Learned estimates of DFT results for known or invented materials (not first-principles results):

CsF3Ge (Pm-3m) | ML-r²SCAN+U and HSE06 | frequency of the strongest IR mode: 167 cm⁻¹
KY4In2N3 (potassium yttrium indium nitride) (R-3m) | ML-DFT-r2SCAN | elastic constant C44: 34.4 GPa
Dy2Li3MnO36SV12 (P-1) | ML-r²SCAN+U (remark: 4f levels left out) | hydrostatic pressure coefficient of the energy gap: -8 meV/GPa
MnWBi2O8 (Cmmm) | ML-r²SCAN+U | elastic constant C11: 328 GPa
Ag2AsO6V (P-1), point defect Cl_O, at the chemical potential limit most favorable to the defect | ML-r²SCAN with HSE06 band edges (remark: further charges may be stable) | ΔE_f(q = +1) with the Fermi energy at the VBM: 0.03 eV
MgMnF4 (magnesium manganese fluoride) (C2/c) | ML-r²SCAN+U | hole density-of-states effective mass: 14.9 m_e
Ca3Zn2Si3 (calcium zinc silicide) (Cmcm) | ML-DFT-r2SCAN | resistivity scaling figure of merit ρλ for the best axis: 29.5 ×10⁻¹⁶ Ω m²
Co3Bi3P2 (cobalt bismuth phosphide) (P-6m2) | ML-DFT-r2SCAN | mass density: 9.5 g/cm3
Ti-In-Bi compound Ti6InBi (P1) | ML-DFT-r2SCAN | elastic constant C13: 55 GPa
Sb12Se80Si8 glass | ML-r²SCAN+rVV10 (remark: a learned potential made the glass) | CN_avg: 2.3
Hf-Mn compound Hf4Mn (I4/m) | ML-DFT-r2SCAN | elastic constant C11: 200 GPa
Ti2Cd2N (titanium cadmium nitride) (C2/m) | ML-DFT-r2SCAN | cohesive energy of the solid: 4.11 eV/atom
CsLiSrCl4 (cesium lithium strontium chloride) (P21/m) | ML-r²SCAN+rVV10 | ΔE(VB1–VB2): 0.030 eV
Ag-Au-Al compound Ag2Au2Al (Cmc21) | ML-DFT-r2SCAN | wavelength of the reflectance dip: 490 nm
LaIr2 on ZnO(0001) | ML-r²SCAN with HSE06 band edges (remark: this method failed a lab check) | Schottky barrier to the valence band: 2.92 eV
K2UO4 (potassium uranium oxide) (I4/mmm), point defect Rh_i | ML-DFT-HSE06 (remark: further charges may be stable) | donor level (+/0) below E_c: 1.55 eV
Mg-Ta-Ti-Fe compound Mg6Ta2Ti13Fe8 (Cmmm) | ML-DFT-r2SCAN | imaginary part of the dielectric constant due to interband transitions at 0.5 eV: 60
Ta-Pt-Cu compound TaPt6Cu5 (Cmmm) | ML-DFT-r2SCAN | T_vis of a 10 nm film: 17.3 %
Ca6GaAuN6 (calcium gallium gold nitride) (C2/m) | ML-r²SCAN shifted to the HSE06 gap | E_onset (direct absorption, α = 1/μm): 2.05 eV
Nb6V4Cr9Si4 (niobium vanadium chromium silicide) (P63/m) | ML-DFT-r2SCAN | reflectance at 550 nm: 59.4 %
MnGa2SnO6 (manganese gallium tin oxide) (R-3) | ML-r²SCAN+U | average sound speed v_avg: 3.81 km s⁻¹
VCu6Si2 (vanadium copper silicide) (P4/mmm) | ML-DFT-r2SCAN | dielectric loss factor ε″ at 633 nm wavelength: 20.7
Sr6La3Mg4In2Ir3 (Cmmm) | ML-DFT-r2SCAN | elastic constant C33: 54 GPa